We used a machine-learned model to estimate what the named method would give for every value below; these are not calculations or measurements. Some random noise has been added.

We consider Sb on a host lattice site at the interface that Si(001) forms with Hf3Ge2 (remark: an idealized interface), for which the surrogate r2SCAN interface segregation energy (lowest-energy interface site minus semiconductor bulk site) is about -0.20 eV.
Surrogate r2SCAN puts the interface segregation energy for one Pd atom in an interstitial position at the Zr3Au/Si(110) interface (remark: an idealized interface) at -2.1 eV.
System: interstitial Nb at the boundary between Si(001) and a film of Gd (remark: an idealized interface); functional: surrogate r2SCAN; segregation energy: -1.62 eV.
Surrogate r2SCAN predicts the segregation energy (negative when the best interface site is more stable than a site inside the semiconductor) for the Rh2Si/Si(111) heterointerface hosting substitutional As (remark: an idealized interface) to be -1.16 eV.
Within surrogate r2SCAN, the dopant segregation energy (positive if the dopant prefers the semiconductor interior to every interface site) for interstitial Sc at the GdSi2 (ThSi2 type)/Ge(111) interface (remark: an idealized interface) comes to -2.04 eV.
The surrogate r2SCAN number for the dopant segregation energy (best interface site relative to the semiconductor interior, negative if the interface is preferred) of interstitial Ag at the interface of Ge(110) with an overlayer of Hf5Si3 (remark: an idealized interface) is -1.8 eV.
Checked the surrogate r2SCAN segregation energy per dopant atom for one vanadium atom in an interstitial position at the junction of Pb and Si(110) (remark: an idealized interface) and got -1.4 eV.
For reference, the surrogate r2SCAN interfacial segregation energy (energy at the preferred interface site, taking the semiconductor interior as zero) for an interstitial Cl atom at the interface of SiGe(001) with an overlayer of Hf2Si (remark: an idealized interface) is about -3.22 eV.
Surrogate r2SCAN | the Ga-on-Si substitution at the boundary between Si(001) and a film of ZrGe (FeB type) (remark: an idealized interface) | segregation energy per dopant atom | about -1.0 eV
Applied to a single Mn interstitial located at the SiGe(110)/SrSi boundary (remark: an idealized interface), surrogate r2SCAN gives the segregation energy (final minus initial energy as the dopant leaves the semiconductor interior for the best interface site) as -1.7 eV.
